Estimates, from a fitted model

# ML-estimated band gap [eV]; ML-estimated high-frequency dielectric constant; ML-estimated Debye temperature Θ_D [K]; ML-estimated α_L [10⁻⁶ K⁻¹]; ML-estimated volume per atom [Å³]
EuSiAg2S4 | 2.3 5.9 220 12.4 21.8
Li2MgSi | 1.0 13.2 570 20.1 16.83
Ca0.75Hg6.75As4Cl6 | 1.8 6.7 150 25.0 25.7
Ba4Si2Bi2Te7Se4 | 1.0 9.1 160 15.9 33.4
SrGd2Se4 [I-43d, #220] | 2.2 7.2 220 13.4 26.5
POBr | 4.0 3.66 170 27.7 24.0
RbCeAlS4 | 2.7 4.16 240 15.3 26.7
NaZn1.59Sn0.41O4 | 3.0 3.13 380 15.1 12.49
GaAs0.81Bi0.19 | 0.52 13.9 290 6.2 24.1
PtS0.85Se0.15 [P42/mmc, #131] | 0.9 11.3 230 5.7 18.60
InSb0.84As0.16 | 0.13 14.7 210 5.0 33.1
ZnBiSe2Cl | 1.4 8.4 180 15.3 25.4
LiS0.48O0.52 [P21/c] | 3.0 3.34 460 24.0 13.22
La0.08Nd1.92O3 | 4.9 4.19 360 11.3 16.10
Rb3TiBr6 | 1.7 2.88 130 32.8 35.7
Na3Mo0.98Cr0.02O4F | 4.7 2.51 350 22.7 14.75